Estimates, from a fitted model

For each compound: ML-estimated melting point T_m [K]; ML-estimated thermal conductivity [W/(m K)]
Cu2HgSiSe4: 1138 1.04
cadmium gadolinium vanadium oxide Cd2GdVO6: 1462 2.16
intermetallic YCo (Pnma): 1311 4.49
La0.6Y0.4Sb12Ru4: 1413 2.08
RbBaCaI4Cl: 876 0.53
Yb3SAs7: 1350 2.03
samarium palladium gold bromide Sm2Pd3Au6Br30: 536 0.54
La3YbO6: 2550 3.13
Ag5F13Ge2: 719 0.89
intermetallic Mn3Ga5: 1015 8.2
MgO6Te2Zn: 1127 1.49
PSeBr3: 384 0.94
lithium nitride LiN2: 652 15.0
PF3 (trifluorophosphine): 184 1.72
Cs3CeZn2Cl10: 868 0.56
C3O7Pb: 834 1.43
Ag2F6Zr (P-62m): 868 0.87
CCl5Rb3Y2: 1039 0.94
thulium ytterbium iodide Tm0.96Yb0.04I3: 1166 0.81
LuNiSi2: 1710 28.9
HHfNSe: 1328 4.93
Ca(BrO3)2: 726 1.96
InCl3 (indium(III) chloride) (R-3c): 720 1.73
intermetallic AgBi: 631 17.4